Rough figures, taken from calculations and perturbed at random.

This section concerns a Zn atom occupying a Ga lattice site adjacent to a S atom occupying a P lattice site in zinc-blende GaP (F-43m), whose E_bind (positive = bound) for Fermi level at the valence band maximum in approximate HSE is about 0.2 eV.
For a system consisting of a Sc atom occupying a Hf lattice site adjacent to a Mg atom occupying a Hf lattice site in polar orthorhombic HfO₂ (Pca2₁) (remark: the host may rearrange around Mg_Hf(+1)), the approximate HSE E_bind (positive = bound) for (Mg_{Hf}–Sc_{Hf})⁰ formed from Mg_{Hf}¹⁺ + Sc_{Hf}¹⁻ is 0.9 eV.
The short answer is that the approximate PBE0 E_bind (positive = bound) for (F_{O}–Sb_{Ge})²⁺ formed from F_{O}¹⁺ + Sb_{Ge}¹⁺ for a Sb atom occupying a Ge lattice site adjacent to a F atom occupying an O lattice site in argutite (GeO₂) is about -0.95 eV.
Approximate HSE | a Li atom occupying an Al lattice site adjacent to a Be atom occupying an Al lattice site in wurtzite AlN | E_bind (positive = bound) for (Be_{Al}–Li_{Al})¹⁺ formed from Be_{Al}⁰ + Li_{Al}¹⁺ | 0.5 eV
Here the E_bind (positive = bound) for (C_{Al}–N_{O})²⁻ formed from C_{Al}¹⁻ + N_{O}¹⁻ for a N atom occupying an O lattice site adjacent to a C atom occupying an Al lattice site in α-Al₂O₃ (R-3c) is given by approximate r²SCAN as 1.84 eV.
System: Be on Ga's site next to a vacancy of Ga in CuAu-I ordered InGaAs2 (P-4m2, an ordered alloy) (remark: Be_Ga–v_Ga can rearrange into a lower defect; v_Ga can rearrange into a lower defect); functional: approximate HSE; E_bind (positive = bound) for Fermi level at the conduction band minimum: -0.28 eV.
Approximate HSE | a Si atom occupying an Al lattice site adjacent to a C atom occupying an Al lattice site in alpha-Al₂O₃ | E_bind (positive = bound) for (C_{Al}–Si_{Al})²⁺ formed from C_{Al}¹⁺ + Si_{Al}¹⁺ | 0.50 eV
If you need the E_bind (positive = bound) for (C_{N}–C_{N})¹⁻ formed from C_{N}¹⁻ + C_{N}⁰ for a C atom occupying a N lattice site adjacent to a C atom occupying a N lattice site in N₂OSi₂ (Cmc2₁), approximate r²SCAN gives 0.41 eV.
Approximate HSE predicts the E_bind (positive = bound) for (Si_{Zr}–Sr_{Zr})⁰ formed from Si_{Zr}⁰ + Sr_{Zr}⁰ for a Sr atom occupying a Zr lattice site adjacent to a Si atom occupying a Zr lattice site in monoclinic O₂Zr (P2₁/c) (remark: the host may rearrange around Si_Zr–Sr_Zr(0); the host may rearrange around Sr_Zr(0)) to be about 1.4 eV.
The E_bind (positive = bound) for (Ti_{Si}–V_{N})⁰ formed from Ti_{Si}⁰ + V_{N}⁰ obtained with approximate r²SCAN for a N monovacancy adjacent to a Ti atom occupying a Si lattice site in beta-N₄Si₃ is 1.93 eV.
For Li at an interstitial site adjacent to a N atom occupying an O lattice site in zincite (OZn) (remark: N_O–Li_i(+4) may not be converged; the host may rearrange around N_O(+3)), the approximate r²SCAN E_bind (positive = bound) for (N_{O}–Liᵢ)⁴⁺ formed from N_{O}³⁺ + Liᵢ¹⁺ is -1.40 eV.
Density functional theory with approximate HSE puts the E_bind (positive = bound) for Fermi level in the middle of the gap for a C atom occupying an O lattice site adjacent to an As atom occupying a Si lattice site in alpha-quartz O₂Si (P3₂21) (remark: As_Si–C_O can rearrange into a lower defect) at 2.9 eV.
For S on O's site next to interstitial N in monoclinic HfO2 (P21/c) (remark: S_O–N_i(+1) can rearrange into a lower defect; S_O–N_i can rearrange into a lower defect; N_i can rearrange into a lower defect; a level of S_O–N_i may be missing), the approximate HSE E_bind (positive = bound) for (S_{O}–Nᵢ)¹⁺ formed from S_{O}⁰ + Nᵢ¹⁺ is about 0.96 eV.
Checked the approximate HSE E_bind (positive = bound) for Fermi level at the conduction band minimum for a substitutional Zn dopant adjacent to a substitutional In dopant in diamond cubic Si (Fd-3m) and got -0.19 eV.
